Crystal & Symmetry & Theory & Interband part of Im ε(ω) at a photon energy of 1.5 eV \\
\hline
Co6 Cr1 Si1 W4 & P-3m1, no. 164 & ML-DFT (r2SCAN) & 40.2 \\
N1 P1 Sc4 Se2 & P-6m2, no. 187 & ML-DFT (r2SCAN) & 8.1 \\
ordered Hf1.75Ti5.25BiN8 & P1, no. 1 & ML-DFT (r2SCAN) & 14.5 \\
Bi3 O1 Se3 & P6_3/m, no. 176 & ML-r2SCAN+rVV10 & 4.48 \\
SmMn2Zn3Pd9 & C222 & ML-DFT (r2SCAN) & 27.4 \\
Mn3 P2 Pt1 Rh2 Sc2 & Cmm2, no. 35 & ML-DFT (r2SCAN) & 24.8 \\
Pd5 Sc2 Zn1 & Pbam, no. 55 & ML-DFT (r2SCAN) & 31.9 \\
C4 La3 Y1 & C2/m, no. 12 & ML-DFT (r2SCAN) & 15.3 \\
LaZnGa2Co & I4mm & ML-DFT (r2SCAN) & 26.7 \\
C3 Ti1 Y2 & Immm, no. 71 & ML-DFT (r2SCAN) & 13.5 \\
Ga3 Mg1 Ti2 & P-3m1, no. 164 & ML-DFT (r2SCAN) & 24.8 \\
Pd1 Sc1 Zn2 & Cmcm, no. 63 & ML-DFT (r2SCAN) & 20.5 \\